amorphous Si49Fe34Co17 oxide; ML-r²SCAN+rVV10 (remark: a learned potential made the glass); Young's modulus 67 GPa
(SiO2)0.71(B2O3)0.148(La2O3)0.142 glass; ML-r²SCAN+rVV10 (remark: a learned potential made the glass); Young's modulus 59 GPa
(In2O3)0.504(GeO2)0.496 glass; ML-r²SCAN+rVV10 (remark: a learned potential made the glass); Young's modulus 97 GPa
amorphous Fe63Ta15Si22; ML-r²SCAN (remark: a learned potential made the glass; the modulus is about 15% above a fully relaxed glass's); Young's modulus 165 GPa
(ZnO)0.742(B2O3)0.151(Al2O3)0.107 glass; ML-r²SCAN+rVV10 (remark: a learned potential made the glass); Young's modulus 86 GPa
(HfO2)0.526(Al2O3)0.143(TiO2)0.251(SrO)0.08 glass; ML-r²SCAN+rVV10 (remark: a learned potential made the glass); Young's modulus 134 GPa
amorphous P32Si68 at 2.563 g/cm³; ML-r²SCAN+rVV10 (remark: a learned potential made the glass); Young's modulus 114 GPa
non-crystalline Ca67Zr20W13; ML-r²SCAN (remark: a learned potential made the glass; the modulus is about 15% above a fully relaxed glass's); Young's modulus 23 GPa
In31Te43S26 glass; ML-r²SCAN+rVV10 (remark: a learned potential made the glass); Young's modulus 28 GPa
(ZrO2)0.75(Ta2O5)0.181(Nb2O5)0.069 glass; ML-r²SCAN+rVV10 (remark: a learned potential made the glass); Young's modulus 118 GPa
Ge24Si37S39 glass; ML-r²SCAN+rVV10 (remark: a learned potential made the glass); Young's modulus 48 GPa
Co59Ge6B35 glass; ML-r²SCAN (remark: a learned potential made the glass; the modulus is about 15% above a fully relaxed glass's); Young's modulus 201 GPa
non-crystalline Fe66W9B16P9; ML-r²SCAN (remark: a learned potential made the glass; the modulus is about 15% above a fully relaxed glass's); Young's modulus 172 GPa
amorphous Ni73Si15W12; ML-r²SCAN (remark: a learned potential made the glass; the modulus is about 15% above a fully relaxed glass's); Young's modulus 145 GPa
In12Ge43Se45 glass; ML-r²SCAN+rVV10 (remark: a learned potential made the glass); Young's modulus 38 GPa
Si0.73Y0.27O1.702N0.109 glass; ML-r²SCAN+rVV10 (remark: a learned potential made the glass); Young's modulus 85 GPa
Ge27Sb16Se57 glass; ML-r²SCAN+rVV10 (remark: a learned potential made the glass); Young's modulus 21 GPa
Te30S70 glass (at.%); ML-r²SCAN+rVV10 (remark: a learned potential made the glass); Young's modulus 14 GPa
amorphous Ge17Te72S11; ML-r²SCAN+rVV10 (remark: a learned potential made the glass); Young's modulus 19 GPa
In8Si13Se79 glass; ML-r²SCAN+rVV10 (remark: a learned potential made the glass); Young's modulus 15 GPa
non-crystalline Fe77Ta12Ge8P3; ML-r²SCAN (remark: a learned potential made the glass; the modulus is about 15% above a fully relaxed glass's); Young's modulus 144 GPa
(Al2O3)0.37(SiO2)0.356(TiO2)0.274 glass; ML-r²SCAN+rVV10 (remark: a learned potential made the glass); Young's modulus 115 GPa
Si8C74N18 glass (at.%, ρ = 2.609 g/cm³); ML-r²SCAN+rVV10 (remark: a learned potential made the glass); Young's modulus 302 GPa
(Ta2O5)0.395(HfO2)0.45(Sc2O3)0.155 glass; ML-r²SCAN+rVV10 (remark: a learned potential made the glass); Young's modulus 115 GPa
amorphous Si49Ti32Zr10Mn9 oxide; ML-r²SCAN+rVV10 (remark: a learned potential made the glass); Young's modulus 72 GPa
Si57B43 glass (at.%, ρ = 1.474 g/cm³); ML-r²SCAN+rVV10 (remark: a learned potential made the glass); Young's modulus 61 GPa
(ZrO2)0.817(Ga2O3)0.183 glass; ML-r²SCAN+rVV10 (remark: a learned potential made the glass); Young's modulus 133 GPa
(HfO2)0.767(La2O3)0.111(ZrO2)0.122 glass; ML-r²SCAN+rVV10 (remark: a learned potential made the glass); Young's modulus 129 GPa
(SnO2)0.613(P2O5)0.227(CaO)0.16 glass; ML-r²SCAN+rVV10 (remark: a learned potential made the glass); Young's modulus 78 GPa
(HfO2)0.68(TiO2)0.2(SiO2)0.12 glass; ML-r²SCAN+rVV10 (remark: a learned potential made the glass); Young's modulus 133 GPa
Ta0.95La0.05O1.329N0.747 glass; ML-r²SCAN+rVV10 (remark: a learned potential made the glass); Young's modulus 128 GPa
amorphous Sb35Bi9S41Se15; ML-r²SCAN+rVV10 (remark: a learned potential made the glass); Young's modulus 21 GPa